These calculated values have been blurred a little, so none is exact.

For the substitutional impurity energy on the gallium site in the second atomic plane of GaAs, referenced to the principal interface site for Sc in place of Al or Ga at the interface of AlAs on GaAs(001) (1.56×10¹⁴ per cm²), the approximate DFT (r2SCAN) value is about 0.11 eV.
Modelling substitutional In on the Ge site at the GaAs/Ge(001) interface (at a coverage of 1.55 × 10¹⁴ atoms cm⁻²) with approximate hybrid DFT (HSE06), one finds that the ΔE vs. main interface site (Ge site, Ge interior) is about 0.7 eV.
We consider substitutional C on the Ge site at the GaAs/Ge(110) interface (at a coverage of 1.46 × 10¹⁴ atoms cm⁻²), for which the approximate DFT (r2SCAN) substitutional impurity energy in the first atomic plane of germanium, referenced to the principal interfacial site is -0.05 eV.
Approximate DFT (r2SCAN) predicts the energy on the Si site in the third Si$_{0.25}$Ge$_{0.75}$ atomic layer relative to the main interface site for substitutional B on Ge or Si sites at the Ge/Si$_{0.25}$Ge$_{0.75}$(001) interface (at a coverage of 1.59 × 10¹⁴ atoms cm⁻²) (remark: the alloy is an ordered stand-in) to be 0.09 eV.
Our approximate hybrid DFT (HSE06) estimate of the ΔE vs. main interface site (Si site, Si interior) for Zn substituting for Ge or Si at the Si/Si$_{0.75}$Ge$_{0.25}$(001) interface (at a coverage of 1.66 × 10¹⁴ atoms cm⁻²) (remark: the alloy is an ordered stand-in) is 0.29 eV.
The table lists the approximate DFT (r2SCAN) energy at the substitutional site in the sixth Si atomic layer relative to the main interface site for Sb in place of Ge or Si at the interface of Si0.75Ge0.25 on Si(001) (1.69×10¹⁴ per cm²) (remark: the alloy is an ordered stand-in) as about 0.02 eV.
For reference, the approximate DFT (r2SCAN) energy at the substitutional site in the sixth Si atomic layer relative to the main interface site for tellurium substituted for germanium or silicon at the interface of Si$_{0.75}$Ge$_{0.25}$ grown on Si(001) (at a coverage of 1.69 × 10¹⁴ atoms cm⁻²) (remark: the alloy is an ordered stand-in) is about 0.02 eV.
The short answer is that the approximate DFT (r2SCAN) energy on the As site in the first atomic layer of GaAs relative to the main interface site for Sb replacing As or P at the interface of In$_{0.5}$Ga$_{0.5}$P grown on GaAs(001) (at a coverage of 1.56 × 10¹⁴ atoms cm⁻²) is 0.08 eV.
Here the substitutional impurity energy on the germanium site in the second atomic plane of Si$_{0.75}$Ge$_{0.25}$, referenced to the principal interface site for In in place of Ge or Si at the interface of Si0.75Ge0.25 on Si(110) (1.19×10¹⁴ per cm²) (remark: the alloy is an ordered stand-in) is given by approximate DFT (r2SCAN) as -0.01 eV.
The approximate DFT (r2SCAN) functional places the relative energy (Si-site substitution in the 6th Si$_{0.75}$Ge$_{0.25}$ atomic layer vs. main interfacial site) for In substituting for Ge or Si at the Si/Si$_{0.75}$Ge$_{0.25}$(001) interface (at a coverage of 1.66 × 10¹⁴ atoms cm⁻²) (remark: the alloy is an ordered stand-in) at about -0.01 eV.
We consider the hydrogen interstitial at the interface between Al$_{0.25}$Ga$_{0.75}$As and the GaAs(001) substrate (at a coverage of 1.56 × 10¹⁴ atoms cm⁻²), for which the approximate DFT (r2SCAN) relative energy of an interstitial in the bulk of Al$_{0.25}$Ga$_{0.75}$As (main interface site as zero) is 0.1 eV.
The approximate DFT (r2SCAN) result for the relative energy ΔE (substituting for As in GaAs atomic layer 7, main interface site = 0) of Bi replacing As or P at the interface of In$_{0.5}$Ga$_{0.5}$P grown on GaAs(001) (at a coverage of 1.56 × 10¹⁴ atoms cm⁻²) is about 0.0 eV.
The substitutional impurity energy on the gallium site in the second atomic plane of GaSb, referenced to the principal interface site that approximate hybrid DFT (HSE06) assigns to substitutional Cd on the Ga site at the InAs/GaSb(001) interface (at a coverage of 1.33 × 10¹⁴ atoms cm⁻²) is -0.01 eV.
